Surrogate-model predictions

- C15 YPt2 (111)/orthorhombic BaI2 (001) junction: estimated r2SCAN+rVV10 (remark: this method failed a lab check: work of separation) work of separation 0.9 J/m²
- hexagonal Pr (0001)/fcc Ni (100) junction: estimated r2SCAN+rVV10 work of separation 3.4 J/m²
- hexagonal AlB2 (10-12)/hexagonal Ru (10-11) junction: estimated r2SCAN+rVV10 work of separation 4.6 J/m²
- SnO2 (110)/CoAl (110) interface: estimated r2SCAN+rVV10 (remark: this method failed a lab check: a work of adhesion's change between two substrates) work of separation 2.15 J/m²
- P4/mmm PdHg(101) on P-62m TaN(10-10): estimated r2SCAN+rVV10 work of separation 2.92 J/m²
- C15 PrMg2 (111)/NaTl-type LiGa (110) junction: estimated r2SCAN+rVV10 work of separation 1.67 J/m²
- trigonal Sc2C (10-10)/tetragonal SrGa4 (103) junction: estimated r2SCAN+rVV10 work of separation 1.96 J/m²
- PbF2 (111)/Al (001) interface: estimated r2SCAN+rVV10 (remark: this method failed a lab check: a work of adhesion's change between two substrates) work of separation 0.95 J/m²
- I4/m Ti5Te4(110) on F-43m ZrCoBi(110): estimated r2SCAN+rVV10 (remark: this method failed a lab check: work of separation) work of separation 1.32 J/m²
- P63/mmc La(0001) on R-3c GaF3(0001): estimated r2SCAN+rVV10 (remark: this method failed a lab check: work of separation) work of separation 3.27 J/m²
- CsCl-type TlCl (100)/trigonal BaSb2O6 (10-11) junction: estimated r2SCAN+rVV10 work of separation 0.24 J/m²
- hexagonal Zr3Al3C5 (0001)/orthorhombic CsCuO (110) junction: estimated r2SCAN+rVV10 (remark: this method failed a lab check: work of separation) work of separation 0.57 J/m²